Surrogate-model predictions

We ran ML-predicted r2SCAN+rVV10 on CaAg (001) on top of ZnTe (100) (remark: this method failed a lab check: work of separation) and found that its work of separation is 1.33 J/m².

When Pm-3m TbZn(100) on Pm-3m ScPt(110) is calculated with ML-predicted r2SCAN+rVV10, the work of separation is 2.65 J/m².

When Gd2Sn2O7 (110) on top of LaOF (100) is calculated with ML-predicted r2SCAN+rVV10, the work of separation is 0.92 J/m².

When C2/m Pt3Si(11-1) on P-3m1 SnS2(0001) is calculated with ML-predicted r2SCAN+rVV10 (remark: this method failed a lab check: work of separation), the work of separation is 0.9 J/m².

When body-centered cubic W (110) on top of YB12 (110) is calculated with ML-predicted r2SCAN+rVV10, the work of separation is 5.23 J/m².

When Cmcm HfSi2(010) on Fm-3m Pb(100) is calculated with ML-predicted r2SCAN+rVV10, the work of separation is 2.06 J/m².

When P63/mmc Co(10-11) on Cmcm YGe(111) is calculated with ML-predicted r2SCAN+rVV10, the work of separation is 2.93 J/m².

When SrN6 (011) on top of PrScO3 (001) is calculated with ML-predicted r2SCAN+rVV10, the work of separation is 1.25 J/m².

We ran ML-predicted r2SCAN+rVV10 on Ta2Si (101) on top of Ti6Ge5 (011) and found that its work of separation is 3.88 J/m².

We ran ML-predicted r2SCAN+rVV10 on Im-3m Ta(100) on F-43m ScPtSb(100) (remark: this method failed a lab check: work of separation) and found that its work of separation is 2.95 J/m².

When ThIr5 (0001) on top of TiH2 (101) is calculated with ML-predicted r2SCAN+rVV10, the work of separation is 4.43 J/m².

When Cmce Ba2PdF6(100) on Pm-3m CsAu(100) is calculated with ML-predicted r2SCAN+rVV10, the work of separation is 0.64 J/m².